Calculated results with some random noise added

| Compound | Space group | System | Method | Remark | Result |
|---|---|---|---|---|---|
| AlN (aluminium nitride) | - | (S_N + Mg_Al) complex | approximate hybrid DFT (HSE06) | - | binding energy (positive if they attract) (between neutral defects) 4.65 eV |
| bixbyite diindium trioxide | - | (N_O + Hf_In) complex | approximate hybrid DFT (HSE06) | - | binding energy (positive if they attract) (Hf_In(+1) + N_O(-1) → Hf_In–N_O(0)) -0.22 eV |
| hafnon (hafnium(IV) silicate) | - | (V_Si + F_O) complex | approximate hybrid DFT (HSE06) | F_O–v_Si(+1) can rearrange into a lower defect; the host may rearrange around F_O–v_Si(+1); the host may rearrange around F_O–v_Si(0); F_O–v_Si can rearrange into a lower defect | transition level above valence band (+1/0) 1.89 eV |
| CdTe (cadmium(II) telluride) | - | (V_Te + V_Te) complex | approximate hybrid DFT (HSE06) | - | binding energy (positive if they attract) (v_Te(0) + v_Te(0) → v_Te–v_Te(0)) 0.05 eV |
| A-lanthanum sesquioxide | - | (N_O + Ge_La) complex | approximate hybrid DFT (HSE06) | the host may rearrange around Ge_La–N_O(-2) | transition level above valence band (0/-2) 3.81 eV |
| diamond-cubic carbon | - | diffusion of interstitial Ga, 1+ charge state | approximate hybrid DFT (HSE06) | - | migration barrier (along [0 1 1]) 3.68 eV |
| GaN (gallium mononitride) | - | (N_i + Si_Ga) complex | approximate hybrid DFT (HSE06) | - | binding energy (positive if they attract) (Si_Ga(+1) + N_i(0) → Si_Ga–N_i(+1)) 0.3 eV |
| α-quartz silicon(IV) oxide | P3221 | (S_O + F_O) complex | approximate hybrid DFT (HSE06) | - | binding energy (positive if they attract) (F_O(-1) + S_O(0) → F_O–S_O(-1)) 0.4 eV |